Estimates for ideal, clean interfaces

surrogate r2SCAN+rVV10 run on P4/mmm CoPt(001) on Cmce BaSiN2(010) (remark: this method failed a lab check: work of separation) finished: work of separation per unit area = 0.74 J/m^2
surrogate r2SCAN+rVV10 run on orthorhombic RuSb₂ (110) on orthorhombic YScO₃ (001) finished: work of separation per unit area = 0.8 J/m^2